Calculated results with some random noise added

Task: estimate the approximate HSE06 result for the nearest-neighbour configuration of a single Ta atom replacing Hf and Ba at a site normally held by Hf in monoclinic HfO2 [P21/c] (remark: the host may rearrange around Ba_Hf–Ta_Hf(+1)).
Answer: ε(+1/-1) measured down from the conduction band edge 4.25 eV